Calculated results with some random noise added

## monoclinic hafnium dioxide [P2_1/c], complex formed by a C atom occupying an O lattice site and an In atom occupying a Hf lattice site
approximate HSE06 results
pair binding energy (energy cost of separating the pair) for n-type limit, E_F = E_c: -0.17 eV